Q: What does ML-r²SCAN+rVV10 give for Mg2TeS (space group No. 8)?
A: The shear modulus is 16.4 GPa.

Task: estimate the ML-PBEsol+U result for CoWO3(BO3) (space group No. 2) (remark: without LO-TO splitting).
Answer: maximum zone-center phonon frequency (no LO-TO splitting) 1310 cm⁻¹

Q: What does ML-r2SCAN give for Sc4CoNi2Au (space group No. 166)?
A: The plasma energy is 4.04 eV.

Task: estimate the ML-r2SCAN result for the (30-32) surface of NiPtIn (space group No. 189).
Answer: WF 4.53 eV